Surrogate-model predictions

1. B2 TiTc(111) grown on bcc Cs(111): surrogate r2SCAN+rVV10 ideal work of separation 0.94 J m⁻²
2. cubic CaF2(110) grown on orthorhombic Bi2GeO5(100): surrogate r2SCAN+rVV10 ideal work of separation 0.89 J m⁻²
3. orthorhombic TaNi3(010) grown on fcc Pd(100): surrogate r2SCAN+rVV10 ideal work of separation 4.68 J m⁻²
4. Pm-3m YMg(100) on Pm-3m TiRe(100): surrogate r2SCAN+rVV10 ideal work of separation 3.64 J m⁻²
5. rhombohedral NdAlO3(10-11) grown on tetragonal MgF2(101): surrogate r2SCAN+rVV10 ideal work of separation 1.24 J m⁻²
6. orthorhombic YGe3(001) grown on bcc Mo(110): surrogate r2SCAN+rVV10 ideal work of separation 3.43 J m⁻²
7. pyrite-type PdAs2(111) grown on cubic FeRh(111): surrogate r2SCAN+rVV10 ideal work of separation 3.25 J m⁻²
8. cubic Pd13Te3(100) grown on cubic NaCl(100): surrogate r2SCAN+rVV10 (remark: this method failed a lab check: work of separation) ideal work of separation 0.52 J m⁻²
9. tetragonal Nb3Si2(111) grown on tetragonal CuMnAs(001): surrogate r2SCAN+rVV10 ideal work of separation 3.52 J m⁻²
10. hcp Er(0001) grown on Td-WTe2(001): surrogate r2SCAN+rVV10 ideal work of separation 1.87 J m⁻²
11. rhombohedral Ni3C(10-14) grown on hexagonal LaZn5(11-21): surrogate r2SCAN+rVV10 ideal work of separation 3.58 J m⁻²
12. cubic PtSn2(110) grown on cubic CoSi(100): surrogate r2SCAN+rVV10 ideal work of separation 1.94 J m⁻²
13. tetragonal Ba2ZrO4(001) grown on cubic BaZrO3(100): surrogate r2SCAN+rVV10 ideal work of separation 2.72 J m⁻²
14. face-centered cubic Ni(100) grown on α-Ta(100): surrogate r2SCAN+rVV10 ideal work of separation 4.61 J m⁻²
15. P212121 Ag2GeO3(011) on F-43m CdTe(110): surrogate r2SCAN+rVV10 ideal work of separation 1.15 J m⁻²
16. rhombohedral Zr3O(10-11) grown on rhombohedral RbLuSe2(10-14): surrogate r2SCAN+rVV10 (remark: this method failed a lab check: work of separation) ideal work of separation 0.87 J m⁻²
17. tetragonal HfSiS(001) grown on hexagonal Re(0001): surrogate r2SCAN+rVV10 ideal work of separation 1.94 J m⁻²
18. cubic K2O(111) grown on tetragonal SmSF(001): surrogate r2SCAN+rVV10 ideal work of separation 0.39 J m⁻²
19. Fm-3m Cu(100) on I4/mcm W5Si3(110): surrogate r2SCAN+rVV10 ideal work of separation 3.82 J m⁻²
20. L12 NbIr3(110) grown on orthorhombic CsS(011): surrogate r2SCAN+rVV10 (remark: this method failed a lab check: work of separation) ideal work of separation 1.56 J m⁻²
21. sodalite-type Ca4Al6O13(100) grown on tetragonal K2MgH4(001): surrogate r2SCAN+rVV10 ideal work of separation 0.75 J m⁻²
22. β-Mo2N(001) grown on cubic Ar(100): surrogate r2SCAN+rVV10 (remark: this method failed a lab check: work of separation) ideal work of separation 0.26 J m⁻²
23. P4/mbm Hf3Si2(110) on P-3m1 ZrS2(0001): surrogate r2SCAN+rVV10 (remark: this method failed a lab check: work of separation) ideal work of separation 2.84 J m⁻²
24. cubic Laves phase YNi2(111) grown on half-Heusler ZrCoBi(100): surrogate r2SCAN+rVV10 (remark: this method failed a lab check: work of separation) ideal work of separation 2.63 J m⁻²
25. tetragonal Pd4S(100) grown on hexagonal GaN(11-20): surrogate r2SCAN+rVV10 (remark: this method failed a lab check: work of separation) ideal work of separation 2.41 J m⁻²
26. Pm-3m TiRe(100) on P42/mnm IrO2(100): surrogate r2SCAN+rVV10 ideal work of separation 5.51 J m⁻²
27. fcc Pt(111) grown on rhombohedral NaRhO2(0001): surrogate r2SCAN+rVV10 (remark: this method failed a lab check: work of separation) ideal work of separation 1.29 J m⁻²
28. C40 TaGe2(10-10) grown on tetragonal SnO2(110): surrogate r2SCAN+rVV10 (remark: this method failed a lab check: work of separation) ideal work of separation 2.33 J m⁻²
29. cubic BaTe(100) grown on hexagonal WSe2(0001): surrogate r2SCAN+rVV10 ideal work of separation 0.31 J m⁻²
30. fcc Pb(110) grown on cubic InP(100): surrogate r2SCAN+rVV10 (remark: this method failed a lab check: work of separation) ideal work of separation 0.96 J m⁻²
31. tetragonal CsN3(110) grown on tetragonal BaS3(100): surrogate r2SCAN+rVV10 ideal work of separation 0.17 J m⁻²
32. rhombohedral PdCoO2(01-15) grown on orthorhombic HfSi2(021): surrogate r2SCAN+rVV10 ideal work of separation 3.29 J m⁻²